Estimates for ideal, clean interfaces

{"formula": "film of TiRu(110) on ZrSi(111)", "xc": "surrogate r2SCAN+rVV10", "work of separation [J/m²]": 3.7}
{"formula": "Pm-3m KZnF3(110) on R-3m KPrS2(10-14)", "xc": "surrogate r2SCAN+rVV10", "work of separation [J/m²]": 0.6}
{"formula": "film of fcc Co(110) on CaSO₄(001)", "xc": "surrogate r2SCAN+rVV10", "remark": "this method failed a lab check: work of separation", "work of separation [J/m²]": 0.6}
{"formula": "film of Al(100) on LaS(100)", "xc": "surrogate r2SCAN+rVV10", "work of separation [J/m²]": 1.3}